Estimates, from a fitted model

For each compound: ML-estimated incompressibility [gigapascals]; ML-estimated thermal conductivity κ [W/(cm K)]
P8C = 20.5, 0.072
PdBr = 32.1, 0.081
NbCs2B3O8 = 40.7, 0.0155
Tb0.0495HoS0.9405O0.006 = 98, 0.217
MgO2 = 151, 0.145
Ho0.8Pr0.2 = 38.7, 0.087
Li4Br2O = 37.4, 0.0168
MnPO3 = 98, 0.0374